Surrogate-model predictions

monoclinic gallium oxide, vacancy–Ag complex (VO–AgGa) | ML-estimated HSE06 | binding energy of the complex (positive if bound) for Fermi energy at mid-gap 2.68 eV
diamond (carbon), K–Be complex (K_i–Be_C) | surrogate HSE06 | binding energy of the complex (positive if bound) for Fermi energy at the conduction band edge 3.01 eV
CaF2 in Fm-3m, vacancy of Ca next to interstitial Cu | ML-predicted HSE06 | binding energy of the complex (positive if bound) for neutral defects 11.05 eV
hexagonal lanthanum oxide in P-3m1, Sc–Ca complex (ScLa–CaLa) | surrogate HSE06 | binding energy of the complex (positive if bound) for neutral defects 0.3 eV
c-silicon, Ni–Fe complex (Ni_i–Fe_i) | ML-estimated HSE06 | binding energy of the complex (positive if bound) for (Fe_i–Ni_i)• formed from Fe_i• + Ni_i× 0.18 eV
baddeleyite-type hafnium oxide, P–In complex (PHf–InHf) | ML-HSE06 | binding energy of the complex (positive if bound) for (In_Hf–P_Hf)′′′′ formed from In_Hf′ + P_Hf′′′ -0.31 eV
θ-alumina in C2/m, Fe–Be complex (Fe_i–Be_Al) | estimated HSE06 | binding energy of the complex (positive if bound) for (Be_Al–Fe_i)′ formed from Be_Al′ + Fe_i× 0.41 eV
wurtzite aluminum nitride, interstitial vanadium diffusion, singly positive | ML-predicted HSE06 | migration barrier 2.06 eV
fluorite-type nickel disilicide, vacancy-assisted diffusion of substitutional K on Si sites | ML-r2SCAN | migration barrier 2.11 eV
ZnS in F-43m, Ge migration by the interstitial mechanism, zinc-blende, charge +1 | ML-r2SCAN | migration barrier 0.73 eV
rutile tin dioxide, vacancy-assisted diffusion of substitutional Mn on Sn sites, singly negative | estimated r2SCAN | migration barrier 3.17 eV
diamond-cubic germanium in Fd-3m, Te–Sn complex (TeGe–SnGe) | surrogate HSE06 | binding energy of the complex (positive if bound) for Fermi energy at mid-gap 0.06 eV
rutile germanium dioxide, interstitial H diffusion, singly negative | ML-r2SCAN | migration barrier 0.71 eV
4H-silicon carbide, vacancy-assisted diffusion of substitutional Au on Si sites, singly positive | ML-estimated r2SCAN | migration barrier 4.13 eV
SrTiO3 in I4/mcm, N migration by the vacancy mechanism, tetragonal, on O's site, paired with a vacancy of O, charge +3 | estimated HSE06 | migration barrier 1.11 eV
beta-silicon nitride in P6_3/m, Na–Ge complex (Na_i–Ge_Si) | estimated HSE06 | binding energy of the complex (positive if bound) for (Ge_Si–Na_i)′ formed from Ge_Si′′ + Na_i• 2.02 eV
cubic scandium oxide, Mn–Mn complex (Mn_i–Mn_Sc) | ML-estimated HSE06 (remark: shallow levels aren't counted) | (0/-1) thermodynamic transition level above the valence band edge 4.09 eV
zinc-blende gallium phosphide in F-43m, Ge–Fe complex (GeGa–FeGa) | ML-HSE06 | binding energy of the complex (positive if bound) for neutral defects 1.79 eV
rock-salt magnesium oxide, S–Lu complex (SO–LuMg) | ML-estimated HSE06 (remark: shallow levels aren't counted) | (+1/0) thermodynamic transition level above the valence band edge 6.24 eV
α-quartz silica in P3_221, Ga–Ag complex (GaSi–AgSi) | ML-estimated HSE06 (remark: shallow levels aren't counted) | (-2/-3) thermodynamic transition level above the valence band edge 4.31 eV
c-boron nitride, Li–Mo complex (Li_i–Mo_B) | ML-HSE06 | binding energy of the complex (positive if bound) for (Mo_B–Li_i)•• formed from Mo_B• + Li_i• -0.08 eV
bromellite (beryllium oxide), Se–F complex (SeO–FO) | ML-HSE06 | binding energy of the complex (positive if bound) for (F_O–Se_O)′ formed from F_O′ + Se_O× 1.09 eV
InP in F-43m, Ru migration by the interstitial mechanism, zinc-blende, charge +2 | ML-HSE06 | migration barrier 1.47 eV
zircon (ZrSiO4), Mg–As complex (MgSi–AsZr) | surrogate HSE06 | binding energy of the complex (positive if bound) for neutral defects 3.78 eV
monoclinic zirconia, interstitial Ru diffusion, net charge 0 | ML-r2SCAN | migration barrier 2.57 eV
Si2N2O in Cmc21, N on O's site next to Y on Si's site | estimated HSE06 | binding energy of the complex (positive if bound) for neutral defects 0.94 eV
2H-MoS2 in P63/mmc, Na on Mo's site next to O on S's site | ML-estimated HSE06 (remark: shallow levels aren't counted) | (-1/-2) thermodynamic transition level above the valence band edge 0.76 eV
zinc-blende ZnTe, vacancy–Y complex (VTe–YZn) | ML-estimated HSE06 | binding energy of the complex (positive if bound) for neutral defects 0.78 eV
tungstenite (tungsten disulfide) in P6_3/mmc, Ti–C complex (TiW–CW) | estimated HSE06 | binding energy of the complex (positive if bound) for (C_W–Ti_W)× formed from C_W× + Ti_W× 0.42 eV
cubic boron arsenide in F-43m, Cu–Cd complex (Cu_i–Cd_B) | surrogate HSE06 | binding energy of the complex (positive if bound) for (Cd_B–Cu_i)• formed from Cd_B× + Cu_i• 0.52 eV
IGZO in P2/m, Sn–La complex (SnIn–LaIn), long-range-ordered alloy | ML-estimated HSE06 | binding energy of the complex (positive if bound) for neutral defects 0.05 eV
wurtzite ZnO in P63mc, Sb on Zn's site next to Zr on Zn's site | ML-predicted HSE06 | binding energy of the complex (positive if bound) for Fermi energy at the valence band edge -2.26 eV